Learned estimates of DFT results for possibly hypothetical materials (not simulated directly):

We ran ML-r2SCAN on TaW2Ge2 in No. 127 and found that its R(650 nm) is 55 %. We ran ML-r2SCAN on TiSn2 in No. 33 and found that its energy of the next conduction band above the lowest one is 0.1 eV. When Se4H12S6P2 in No. 2 is calculated with ML-r2SCAN, the r2SCAN band gap before spin-orbit correction is 2.4 eV. When Sr2In2S5 in No. 61 is calculated with ML-r2SCAN, the highest longitudinal-optic mode frequency at the Brillouin zone centre is 360 cm-1. We ran ML-r2SCAN on Sc2CoSi3 in No. 8 and found that its elastic stiffness C13 is 64 GPa. When ScPdIn2 in No. 63 is calculated with ML-r2SCAN, the ε″(633 nm) is 19. We ran ML-r2SCAN on Sr5Mg4CuSn3 in Cmcm and found that its longitudinal wave velocity is 4.0 km s⁻¹. When Co3NbTe4 in No. 215 is calculated with ML-r2SCAN+rVV10, the hole density-of-states effective mass is 3.8 mₑ. When ScBaHf2 in No. 99 is calculated with ML-r2SCAN, the bulk modulus divided by modulus of rigidity is 1.6. We ran ML-r2SCAN on Na10Sc2AlFeCu2 in Immm and found that its imaginary part of the dielectric constant due to interband transitions at 1 eV is 32. We ran ML-r2SCAN+U shifted to the HSE06 gap on K3Fe3Sb6S14O7 in No. 2 and found that its direct absorption edge (α = 1 μm⁻¹) is 2.2 eV. We ran ML-r2SCAN on CaSeO4 in No. 14 (T/K = 300) and found that its heat-capacity-weighted anharmonic linewidth-to-frequency ratio in percent is 4.1. When NiRuRhPd in No. 119 is calculated with ML-r2SCAN, the root-mean-square Fermi velocity is 3.6 ×10⁵ m/s. We ran ML-r2SCAN+rVV10 on Fr2CsTaTe4 in I-42m and found that its me* in the ab plane is 0.9 mₑ. We ran ML-r2SCAN+rVV10 on Sr3GaP3 in No. 64 (T/K = 300) and found that its percentage of lattice thermal conductivity from wave-like tunnelling is 9. When ordered Sc2S2.5Se0.5 in No. 12 is calculated with ML-r2SCAN+rVV10, the F_vib(1000 K) is -328 meV atom⁻¹.